1. CsRbMo3O10 (C2/c): ML-r²SCANh electronic part of the relative permittivity (ε$_{el}$) 2.9
2. In$_{0.375}$Al$_{0.625}$As$_{0.5625}$Sb$_{0.4375}$/In$_{0.9375}$Al$_{0.0625}$As$_{0.1875}$P$_{0.8125}$ heterojunction, (001) orientation, at the in-plane lattice constant of InP: ML-HSE06+SOC (remark: this method failed a lab check) conduction band offset E$_c$(In$_{0.9375}$Al$_{0.0625}$As$_{0.1875}$P$_{0.8125}$) − E$_c$(In$_{0.375}$Al$_{0.625}$As$_{0.5625}$Sb$_{0.4375}$) -0.6 eV
3. Cu$_3$As$_5$Hf (P31m): ML-r²SCAN+rVV10 ħω_p 4.5 eV
4. BaNiSc$_2$S$_4$ (Cmcm): ML-r²SCAN formation energy -1.9 eV per atom
5. amorphous Ge–Sb–Se–S (14 at.% Ge, 29 at.% Sb, 37 at.% Se and 20 at.% S): ML-r²SCAN+rVV10 (remark: a learned potential made the glass) E$_{form}$ -0.2 eV per atom
6. K$_2$Cd(TeO$_3$)$_2$ (R$\bar{3}$m), temperature: 300: ML-r²SCAN+rVV10 isotopically pure average lattice thermal conductivity at 300 K (r2SCAN, BTE) 1.4 W/(m K)
7. MgBe$_3$Ni$_4$Te$_8$ (C2), (1 0 $\bar{2}$)-oriented surface: ML-r²SCAN electron work function 5.0 eV
8. amorphous Si0.5Zr0.5O1.71N0.19 on 4H-SiC: ML-r²SCAN with hybrid band edges (remark: a learned potential made the glass; this method failed a lab check) electron tunneling barrier 1.2 eV